ML-r²SCAN+rVV10 with HSE06 band edges predicts that Pnma Ni2Si(101) on Pnma SnS(100) (remark: this method failed a lab check) has a Schottky barrier to the valence band of 0.73 eV.
ML-r²SCAN+rVV10 with HSE06 band edges gives tetragonal CsAuCl3(001) contacted by body-centered cubic V(110) (remark: this method failed a lab check) a Schottky barrier to the valence band of 0.65 eV.
ML-r²SCAN+rVV10 with HSE06 band edges gives orthorhombic GeAsSe(001) contacted by cubic TiC(100) (remark: this method failed a lab check) a Schottky barrier to the valence band of 1.57 eV.
ML-r²SCAN+rVV10 with HSE06 band edges predicts that cubic CaTe(100) contacted by TaN(11-20) (P-62m) (remark: this method failed a lab check) has a Schottky barrier to the valence band of -0.06 eV.
ML-r²SCAN+rVV10 with HSE06 band edges predicts that hexagonal BeO(0001)A contacted by tetragonal YB4(001) (remark: this method failed a lab check) has a Schottky barrier to the valence band of 5.08 eV.
ML-r²SCAN+rVV10 with HSE06 band edges gives orthorhombic Ag2SiO3(010) contacted by B2 ThTe(110) (remark: this method failed a lab check) a Schottky barrier to the valence band of 1.81 eV.
ML-r²SCAN+rVV10 with HSE06 band edges gives cubic SiGe(110) contacted by hexagonal PtSb(10-10) (remark: this method failed a lab check) a Schottky barrier to the valence band of 0.17 eV.
ML-r²SCAN+rVV10 with HSE06 band edges predicts that tetragonal InGaSb2(112) [zincblende (110)] contacted by tetragonal YSi2(103) (remark: this method failed a lab check) has a Schottky barrier to the valence band of 0.08 eV.
ML-r²SCAN+rVV10 with HSE06 band edges gives cubic ZnSe(110) contacted by cubic TiN(100) (remark: this method failed a lab check) a Schottky barrier to the valence band of 1.90 eV.
ML-r²SCAN+rVV10 with HSE06 band edges gives Hf3P4(100) (I-43d) contacted by cubic SrHg(110) (remark: this method failed a lab check) a Schottky barrier to the valence band of 0.81 eV.
ML-r²SCAN+rVV10 with HSE06 band edges predicts that C2/m CuAl(001) on P42/nmc ZrO2(001) (remark: this method failed a lab check) has a Schottky barrier to the valence band of 4.83 eV.
ML-r²SCAN+rVV10 with HSE06 band edges gives tetragonal BaTiO3(210) contacted by hexagonal Hf(10-10) (remark: this method failed a lab check) a Schottky barrier to the valence band of 3.22 eV.
ML-r²SCAN+rVV10 with HSE06 band edges gives tetragonal AgYTe2(001) contacted by face-centered cubic Pt(110) (remark: this method failed a lab check) a Schottky barrier to the valence band of 0.67 eV.
ML-r²SCAN+rVV10 with HSE06 band edges gives hexagonal BaAgP(10-10) contacted by cubic YPt3(100) (remark: this method failed a lab check) a Schottky barrier to the valence band of -0.02 eV.
ML-r²SCAN+rVV10 with HSE06 band edges gives cubic Y3Al5O12(100) contacted by tetragonal WSi2(110) (remark: this method failed a lab check) a Schottky barrier to the valence band of 4.31 eV.
ML-r²SCAN+rVV10 with HSE06 band edges predicts that tetragonal InGaAs2(112) [zincblende (110)] contacted by orthorhombic AuSn4(110) (remark: this method failed a lab check) has a Schottky barrier to the valence band of 0.32 eV.